## Ni (001) in contact with CoSi (001) (FeSi type)
ML-r2SCAN+rVV10 results
remark: this method failed a lab check
contact angle: 63 degrees

## La15Ga4Sb3N4 (space group P6_3/mmc)
ML-r2SCAN+rVV10 results
cohesive energy: 5.04 eV/atom

## Cu2CdGeTe2S2 (space group C2), at 300 K
ML-DFT (r2SCAN) results
heat capacity weighted anharmonic linewidth percent of frequency: 2.62

## Fe2NbLa4 (space group Cm)
ML-DFT (r2SCAN) results
elastic constant (C13): 25 GPa